Estimated by a model fitted to DFT

ML-predicted HSE06 run on m-HfO2, complex formed by a potassium-on-hafnium substitution and the oxygen vacancy (remark: shallow levels aren't counted) finished: transition level below conduction band (+2/+1) = 5.16 eV
ML-HSE06 run on monoclinic ZrO2, complex formed by an indium-on-zirconium substitution and a scandium-on-zirconium substitution finished: binding energy (positive if they attract) (In_Zr(-1) + Sc_Zr(-1) → In_Zr–Sc_Zr(-2)) = -0.14 eV